P-6m2 WC(10-10) on Fm-3m CaS(100) by ML-r2SCAN+rVV10 with HSE06 band edges (remark: this method failed a lab check) -> Schottky barrier height for electrons 1.87 eV
Pnma PtGe(011) on F-43m AlAs(110) by ML-r2SCAN+rVV10 with HSE06 band edges (remark: this method failed a lab check) -> Schottky barrier height for electrons 1.03 eV
I-42m copper zinc germanium selenide (101) covered by P42/mnm ruthenium dioxide (100) by ML-r2SCAN+rVV10 with HSE06 band edges (remark: this method failed a lab check) -> Schottky barrier height for electrons 0.30 eV
P-421m AgYTe2(101) covered by I41/amd tin(110) by ML-r2SCAN+rVV10 with HSE06 band edges (remark: this method failed a lab check) -> Schottky barrier height for electrons 0.71 eV